## amorphous germanium-silicon-selenium-sulfur (10 at.% Ge, 8 at.% Si, 62 at.% Se and 20 at.% S)
ML-r2SCAN with HSE06's shift results
remark: a learned potential made the glass; this method failed a lab check
estimated optical band gap Eg from the Tauc plot: 1.79 eV

## Cd (0001)/TiSi (110) (FeB structure) stack
ML-r2SCAN+rVV10 results
remark: this method failed a lab check
work of separation: 1.36 J m-2

## Hf₅Ge₃ on top of 6H-SiC (0001)
ML-r2SCAN with HSE06 band edges results
remark: this method failed a lab check
n-type Schottky barrier height: 0.73 eV

## amorphous Si77Co15B8
ML-DFT (r2SCAN) results
remark: a learned potential made the glass
formation energy: 0.17 eV atom⁻¹

## a-Si₃₃.₁Al₆.₃O₃₀.₃N₃₀.₃
ML-r2SCAN+rVV10 results
remark: a learned potential made the glass
mass density: 2.81 g/cm³

## AlTaO₄ (010) (Pbcn)/HfS₂ (0001) (P3̄m1)
ML-r2SCAN+rVV10 with HSE06 band edges results
valence-band offset (AlTaO₄ minus HfS₂): -0.45 eV

## Na₄Al₁₁Bi₉O₃₂ (C2/c)
ML-DFT (r2SCAN) results
remark: without LO-TO splitting
ω_max(Γ): 930 cm⁻¹

## a-Zn₂₃.₂Si₁₀Nb₆.₈O₆₀.₁
ML-DFT (r2SCAN) results
remark: a learned potential made the glass
DC dielectric constant: 11.8